Estimated by a model fitted to DFT

When W(i) migration in cubic SiC in F-43m, no. 216 (3C, doubly positive) is calculated with estimated r²SCAN, the migration barrier is 1.92 eV.

When N migration by the vacancy mechanism in HfO2 in Pca21 (polar orthorhombic, on O's site, paired with a vacancy of O, charge +3) is calculated with ML-r²SCAN, the migration barrier is 1.18 eV.

We ran ML-r²SCAN on Si(i) migration in monoclinic ZrO2 in P21/c, no. 14 (monoclinic, doubly positive) and found that its migration barrier is 2.6 eV.